Estimates for ideal, clean interfaces

estimated r2SCAN+rVV10 gives hexagonal close-packed Lu(10-11)/monoclinic Nb<sub>6</sub>C<sub>5</sub>(11-1) a W<sub>sep</sub> of 4.1 J/m^2.

estimated r2SCAN+rVV10 gives body-centered cubic Li(100)/cubic TaIr<sub>3</sub>(100) a W<sub>sep</sub> of 3.3 J/m^2.

estimated r2SCAN+rVV10 gives cubic FeCo(110)/cubic FeNi<sub>3</sub>(100) a W<sub>sep</sub> of 4.8 J/m^2.

estimated r2SCAN+rVV10 predicts that hexagonal PtSn(10-11)/NaCl-type PaAs(100) has a W<sub>sep</sub> of 2.4 J/m^2.

estimated r2SCAN+rVV10 predicts that hexagonal Co(0001)/orthorhombic CuTe(001) has a W<sub>sep</sub> of 1.1 J/m^2.

estimated r2SCAN+rVV10 predicts that cubic Fe(110)/monoclinic In<sub>6</sub>S<sub>7</sub>(100) (remark: this method failed a lab check: work of separation) has a W<sub>sep</sub> of 2.2 J/m^2.

estimated r2SCAN+rVV10 gives trirutile-type Bi<sub>2</sub>MgO<sub>6</sub>(101)/wurtzite-derived Mg<sub>2</sub>PN<sub>3</sub>(100) a W<sub>sep</sub> of 2.4 J/m^2.

estimated r2SCAN+rVV10 gives F-43m ScPdSb(110) on F-43m GaP(110) a W<sub>sep</sub> of 1.4 J/m^2.

estimated r2SCAN+rVV10 gives Fm-3m Ac(111) on R-3m CdCN2(01-12) (remark: this method failed a lab check: work of separation) a W<sub>sep</sub> of 1.3 J/m^2.

estimated r2SCAN+rVV10 predicts that cubic V<sub>3</sub>Ge(110)/cubic KMgF<sub>3</sub>(100) (remark: this method failed a lab check: work of separation) has a W<sub>sep</sub> of 1 J/m^2.

estimated r2SCAN+rVV10 gives CdI2-type PdTe<sub>2</sub>(0001)/hexagonal Li<sub>3</sub>P(0001) (remark: this method failed a lab check: work of separation) a W<sub>sep</sub> of 0.8 J/m^2.

estimated r2SCAN+rVV10 gives trigonal Ti<sub>3</sub>O(0001)/cubic Li<sub>2</sub>S(111) (remark: this method failed a lab check: work of separation) a W<sub>sep</sub> of 1 J/m^2.

estimated r2SCAN+rVV10 gives orthorhombic YSi(001)/hexagonal YSi<sub>2</sub>(10-11) a W<sub>sep</sub> of 2.3 J/m^2.

estimated r2SCAN+rVV10 gives orthorhombic perovskite SrNbO<sub>3</sub>(101)/defect chalcopyrite ZnIn<sub>2</sub>Se<sub>4</sub>(100) (remark: this method failed a lab check: work of separation) a W<sub>sep</sub> of 1.2 J/m^2.

estimated r2SCAN+rVV10 gives Fm-3m Al(110) on P63/mmc Mg(10-10) a W<sub>sep</sub> of 1.4 J/m^2.

estimated r2SCAN+rVV10 gives cubic TbHg(100)/hexagonal NbB<sub>2</sub>(11-20) a W<sub>sep</sub> of 3.5 J/m^2.